Values estimated by a neural network for known or invented materials (not simulated directly)

[ML-r2SCAN+rVV10] scandium monophosphide (Fm-3m): bulk modulus = 105 GPa
[ML-r2SCAN+rVV10] Zn3ZrS5 (Pmn21): bulk modulus = 60 GPa
[ML-DFT (r2SCAN)] Zr2CuAl3 (P63/mmc): bulk modulus = 125 GPa
[ML-r2SCAN+rVV10] Ac9Sb6S5N5 (Cmcm): bulk modulus = 63 GPa